The numbers that follow are not calculations or measurements: all are machine-learned estimates of what the specified method would give. Some random noise has been added.

Within surrogate HSE06, the pairing energy (positive if bound) for neutral pair from neutral constituents for the F_Ge–Ti_Ge pair in diamond-cubic Ge (Fd-3m) comes to 2.4 eV.
Note on a pair made of a substitutional manganese atom and a cobalt interstitial (Mn$_{\mathrm{Si}}$–Co$_{\mathrm{i}}$) in silicon-I: binding energy for neutral pair from neutral constituents (energy cost of separating the pair) with surrogate HSE06 is 1.98 eV.
The value we adopt for the surrogate HSE06 capture energy (drop in energy on adding one neutral interstitial to the neutral cluster) of a single ruthenium interstitial bound to a single Bi4V defect in Ge (germanium) is 0.6 eV.
With the surrogate HSE06 functional, the total complex binding energy (summed formation energies of the neutral constituents minus that of the neutral cluster) for the vacancy-dopant cluster N3SnV in diamond cubic Si works out to 7.7 eV.
Surrogate HSE06 | Te on Ge's site next to interstitial Ru in diamond-cubic Ge (Fd-3m) | binding energy of the complex (isolated defects minus complex) for neutral defects | about 1.1 eV
The entry for a vacant site bordered by one N and two In in substitutional positions in diamond-cubic Ge records the surrogate HSE06 total binding energy (energy released on assembling the neutral cluster from isolated neutral defects) as 3.7 eV.
Surrogate HSE06 predicts the pairing energy (positive = bound) for neutral pair from neutral constituents for a vacancy of Si next to Mn on Si's site in zinc-blende SiGe (F-43m, an ordered alloy) to be about 0.90 eV.
What does surrogate HSE06 give for the binding energy E_b for neutral defects (positive = bound) of Ru on Si's site next to interstitial Ru in diamond cubic Si (Fd-3m)? about 1.7 eV.
If surrogate HSE06 is used for a nearest-neighbor Na(Ge)–Na(Si) pair in zinc-blende GeSi (an ordered alloy), the resulting binding energy Eb (energy released on pairing) for neutral pair from neutral constituents is 2.8 eV.
Surrogate HSE06 predicts the binding energy (positive if they attract) (between neutral defects) for Ga on Ge's site next to Nb on Ge's site in diamond-cubic Ge (Fd-3m) to be 0.7 eV.
Q: What is the surrogate HSE06 binding energy (positive if they attract) (between neutral defects) for a pair made of the Al interstitial and a substitutional Br atom (Al_i–Br_Ge) in diamond-cubic Ge (Fd-3m, no. 227)? A: 3.03 eV.
For a F–Co defect pair (F_i–Co_Si) in zincblende SiGe (long-range-ordered alloy), we find the surrogate HSE06 pairing energy (isolated defects minus complex) for neutral pair from neutral constituents to be 1.2 eV.
The predicted interstitial binding energy (relative to the existing neutral cluster and a distant neutral interstitial, positive if bound) for a vacant site bordered by one S in substitutional positions in Si after capturing an interstitial zinc atom, using surrogate HSE06, is about 4.7 eV.
Estimated overall binding energy for a vacancy with one Se and three Te on neighbouring lattice sites in germanium (Ge) (remark: all defects neutral) (surrogate HSE06): 9.01 eV.
Density functional theory with surrogate HSE06 puts the sequential binding energy (energy with which the preformed neutral cluster holds one further neutral interstitial) for a vacant site bordered by two Si in substitutional positions in Ge (germanium) after capturing a single niobium interstitial at 3.6 eV.
This section concerns Hf on Ge's site next to interstitial F in diamond-cubic Ge (Fd-3m), whose Eb (positive if bound) for neutral defects in surrogate HSE06 is 2.3 eV.
